thallous selenide (Tl₂Se) (space group No. 115) | ML-r2SCAN with spin–orbit coupling | SOC-induced spin-splitting parameter α (conduction band) 0.4673 eV Å
Li₂CdSnS₄ (space group No. 5) | ML-r2SCAN with spin–orbit coupling | SOC-induced spin-splitting parameter α (conduction band) 0.0703 eV Å
K₂MgCdP₂ (space group No. 72) | ML-r2SCAN with spin–orbit coupling | SOC-induced spin-splitting parameter α (conduction band) 0.0000 eV Å
Gd₃TeCl₇ (space group No. 156) | ML-r2SCAN with spin–orbit coupling | SOC-induced spin-splitting parameter α (conduction band) 0.1000 eV Å
Rb₂LaBiTe₄ (space group No. 10) | ML-r2SCAN with spin–orbit coupling | SOC-induced spin-splitting parameter α (conduction band) 0.0000 eV Å
KAgRuF₈ (space group No. 13) | ML-r2SCAN with spin–orbit coupling | SOC-induced spin-splitting parameter α (conduction band) 0.0000 eV Å
La₃In₄GaTe₁₆Au₈ (space group No. 33) | ML-r2SCAN with spin–orbit coupling | SOC-induced spin-splitting parameter α (conduction band) 0.3288 eV Å
GdAl₃₄BN₃₆ (space group No. 166) | ML-r2SCAN with spin–orbit coupling | SOC-induced spin-splitting parameter α (conduction band) 0.0000 eV Å
GaTaTe₂O₈ (space group No. 14) | ML-r2SCAN with spin–orbit coupling | SOC-induced spin-splitting parameter α (conduction band) 0.0000 eV Å
Sn(CN₂)₂ (space group No. 60) | ML-r2SCAN with spin–orbit coupling | SOC-induced spin-splitting parameter α (conduction band) 0.0000 eV Å
CsCuThSe₃ (space group No. 63) | ML-r2SCAN with spin–orbit coupling | SOC-induced spin-splitting parameter α (conduction band) 0.0000 eV Å
Cs3NaBr4 (space group Cmmm) | ML-r2SCAN with spin–orbit coupling | SOC-induced spin-splitting parameter α (conduction band) 0.0000 eV Å
K₄Cd₃Br₁₀ (space group No. 139) | ML-r2SCAN with spin–orbit coupling | SOC-induced spin-splitting parameter α (conduction band) 0.0000 eV Å
C14H14O4 (space group P-1) | ML-r2SCAN with spin–orbit coupling | SOC-induced spin-splitting parameter α (conduction band) 0.0000 eV Å
RaMnH₉ (space group No. 63) | ML-r2SCAN with spin–orbit coupling | SOC-induced spin-splitting parameter α (conduction band) 0.0000 eV Å
LiLaMo₂O₈ (space group No. 2) | ML-r2SCAN with spin–orbit coupling | SOC-induced spin-splitting parameter α (conduction band) 0.0000 eV Å
C₃H₁₂ClNaO₈P₂ (space group No. 2) | ML-r2SCAN with spin–orbit coupling | SOC-induced spin-splitting parameter α (conduction band) 0.0000 eV Å
La₁₅Hf₂Zr₃Ag₁₅Se₂₄S₁₆ (space group No. 2) | ML-r2SCAN with spin–orbit coupling | SOC-induced spin-splitting parameter α (conduction band) 0.0000 eV Å
YTiSbO₆ (space group No. 149) | ML-r2SCAN with spin–orbit coupling | SOC-induced spin-splitting parameter α (conduction band) 0.0477 eV Å
bismuth tetrathiophosphate (BiPS₄) (space group No. 15) | ML-r2SCAN with spin–orbit coupling | SOC-induced spin-splitting parameter α (conduction band) 0.0000 eV Å
Rb₂CdPH (space group No. 11) | ML-r2SCAN with spin–orbit coupling | SOC-induced spin-splitting parameter α (conduction band) 0.0000 eV Å
KScPo2 (space group P63/mmc) | ML-r2SCAN with spin–orbit coupling | SOC-induced spin-splitting parameter α (conduction band) 0.0000 eV Å
Cu₂InAsTe₂S₂ (space group No. 5) | ML-r2SCAN with spin–orbit coupling | SOC-induced spin-splitting parameter α (conduction band) 0.7022 eV Å
TbTlBi₂Te₂H₁₄N₁₀ (space group No. 2) | ML-r2SCAN with spin–orbit coupling | SOC-induced spin-splitting parameter α (conduction band) 0.0000 eV Å